Machine-learning estimates, not calculations

Q: What does ML-r2SCAN+rVV10 give for tetragonal MoO<sub>2</sub>(101) on a LaZn<sub>5</sub>(0001) substrate?
A: The work of interfacial separation is 2.3 J m-2.